# Machine-learning estimates for real and hypothetical materials

- amorphous P2Se5 on InGaP2: ML-r²SCAN with hybrid band edges (remark: a learned potential made the glass; this method failed a lab check) CBO (P2Se5 relative to InGaP2) 1.4 eV
- a-Sc0.7La0.3O1.5/SiGe3: ML-r²SCAN with hybrid band edges (remark: a learned potential made the glass; this method failed a lab check) CBO (Sc0.7La0.3O1.5 relative to SiGe3) 2.5 eV
- a-Sc2Si2O7/1L MoTe2: ML-r²SCAN with hybrid band edges (remark: a learned potential made the glass; this method failed a lab check) CBO (Sc2Si2O7 relative to MoTe2) 2.0 eV
- a-Sm0.9Zr0.1O1.55/4H-SiC: ML-r²SCAN with hybrid band edges (remark: a learned potential made the glass; this method failed a lab check; 4f levels left out) CBO (Sm0.9Zr0.1O1.55 relative to 4H-SiC) -0.2 eV
- a-YTiO3/GaN: ML-r²SCAN with hybrid band edges (remark: a learned potential made the glass; this method failed a lab check) CBO (YTiO3 relative to GaN) 1.1 eV
- amorphous Lu0.6Al0.4O1.5 on GaN: ML-r²SCAN with hybrid band edges (remark: a learned potential made the glass; this method failed a lab check) CBO (Lu0.6Al0.4O1.5 relative to GaN) 1.8 eV
- amorphous Ta0.8B0.2O2.3 on InGaAs2: ML-r²SCAN with hybrid band edges (remark: a learned potential made the glass; this method failed a lab check) CBO (Ta0.8B0.2O2.3 relative to InGaAs2) 2.0 eV
- a-P0.8Sc0.2O2.3/4H-SiC: ML-r²SCAN with hybrid band edges (remark: a learned potential made the glass; this method failed a lab check) CBO (P0.8Sc0.2O2.3 relative to 4H-SiC) 4.2 eV
- amorphous Ti0.9Mg0.1O1.9 on monolayer MoS2: ML-r²SCAN with hybrid band edges (remark: a learned potential made the glass; this method failed a lab check) CBO (Ti0.9Mg0.1O1.9 relative to MoS2) 0.6 eV
- amorphous Zr0.9Nb0.1O1.49N0.37 on InP: ML-r²SCAN with hybrid band edges (remark: a learned potential made the glass; this method failed a lab check) CBO (Zr0.9Nb0.1O1.49N0.37 relative to InP) 1.5 eV
- a-Hf0.8Tm0.2O1.38N0.35/GaN: ML-r²SCAN with hybrid band edges (remark: a learned potential made the glass; this method failed a lab check; 4f levels left out) CBO (Hf0.8Tm0.2O1.38N0.35 relative to GaN) 1.3 eV
- amorphous Al2Si2O7 on InAs: ML-r²SCAN with hybrid band edges (remark: a learned potential made the glass; this method failed a lab check) CBO (Al2Si2O7 relative to InAs) 4.6 eV
- a-Nb0.6Ta0.4O1.89N0.21/GaSb: ML-r²SCAN with hybrid band edges (remark: a learned potential made the glass; this method failed a lab check) CBO (Nb0.6Ta0.4O1.89N0.21 relative to GaSb) 0.7 eV
- a-Al0.7Sc0.3O0.91N0.39/GaN: ML-r²SCAN with hybrid band edges (remark: a learned potential made the glass; this method failed a lab check) CBO (Al0.7Sc0.3O0.91N0.39 relative to GaN) 1.8 eV
- a-TiZrO4/1L WS2: ML-r²SCAN with hybrid band edges (remark: a learned potential made the glass; this method failed a lab check) CBO (TiZrO4 relative to WS2) 0.6 eV
- amorphous Ti0.8Al0.2O1.9 on GaN: ML-r²SCAN with hybrid band edges (remark: a learned potential made the glass; this method failed a lab check) CBO (Ti0.8Al0.2O1.9 relative to GaN) 0.8 eV
- a-Ho2O3/GaN: ML-r²SCAN with hybrid band edges (remark: a learned potential made the glass; this method failed a lab check; 4f levels left out) CBO (Ho2O3 relative to GaN) 1.2 eV
- a-Y0.7Zr0.3O1.41N0.16/GaAs: ML-r²SCAN with hybrid band edges (remark: a learned potential made the glass; this method failed a lab check) CBO (Y0.7Zr0.3O1.41N0.16 relative to GaAs) 1.7 eV
- amorphous Nb2Zr2O9 on GaN: ML-r²SCAN with hybrid band edges (remark: a learned potential made the glass; this method failed a lab check) CBO (Nb2Zr2O9 relative to GaN) 0.9 eV
- a-Hf0.8Mg0.2O1.8/4H-SiC: ML-r²SCAN with hybrid band edges (remark: a learned potential made the glass; this method failed a lab check) CBO (Hf0.8Mg0.2O1.8 relative to 4H-SiC) 0.9 eV
- a-Mg2Al2O5/InGaAs2: ML-r²SCAN with hybrid band edges (remark: a learned potential made the glass; this method failed a lab check) CBO (Mg2Al2O5 relative to InGaAs2) 2.7 eV
- amorphous La0.8Hf0.2O1.6 on monolayer WS2: ML-r²SCAN with hybrid band edges (remark: a learned potential made the glass; this method failed a lab check) CBO (La0.8Hf0.2O1.6 relative to WS2) 3.4 eV
- a-P0.9Be0.1O2.35/4H-SiC: ML-r²SCAN with hybrid band edges (remark: a learned potential made the glass; this method failed a lab check) CBO (P0.9Be0.1O2.35 relative to 4H-SiC) 4.7 eV
- a-Sc0.9Ga0.1O1.5/GaN: ML-r²SCAN with hybrid band edges (remark: a learned potential made the glass; this method failed a lab check) CBO (Sc0.9Ga0.1O1.5 relative to GaN) 1.7 eV
- a-Nd0.8Ta0.2O1.03N0.44/4H-SiC: ML-r²SCAN with hybrid band edges (remark: a learned potential made the glass; this method failed a lab check; 4f levels left out) CBO (Nd0.8Ta0.2O1.03N0.44 relative to 4H-SiC) -0.2 eV
- a-Mg2B2O5/GaAs: ML-r²SCAN with hybrid band edges (remark: a learned potential made the glass; this method failed a lab check) CBO (Mg2B2O5 relative to GaAs) 2.9 eV
- a-Ti0.7Si0.3O2/1L MoSe2: ML-r²SCAN with hybrid band edges (remark: a learned potential made the glass; this method failed a lab check) CBO (Ti0.7Si0.3O2 relative to MoSe2) 0.4 eV
- a-Ca0.6Si0.4O1.02N0.25/GaN: ML-r²SCAN with hybrid band edges (remark: a learned potential made the glass; this method failed a lab check) CBO (Ca0.6Si0.4O1.02N0.25 relative to GaN) 2.0 eV
- a-Sc0.7P0.3O1.8/4H-SiC: ML-r²SCAN with hybrid band edges (remark: a learned potential made the glass; this method failed a lab check) CBO (Sc0.7P0.3O1.8 relative to 4H-SiC) 1.8 eV
- a-Dy0.8Nb0.2O1.7/GaN: ML-r²SCAN with hybrid band edges (remark: a learned potential made the glass; this method failed a lab check; 4f levels left out) CBO (Dy0.8Nb0.2O1.7 relative to GaN) 1.3 eV
- amorphous Ba0.7Sc0.3O1.15 on 4H-SiC: ML-r²SCAN with hybrid band edges (remark: a learned potential made the glass; this method failed a lab check) CBO (Ba0.7Sc0.3O1.15 relative to 4H-SiC) -0.1 eV
- a-Hf0.8Mg0.2O1.8/GaAs: ML-r²SCAN with hybrid band edges (remark: a learned potential made the glass; this method failed a lab check) CBO (Hf0.8Mg0.2O1.8 relative to GaAs) 2.2 eV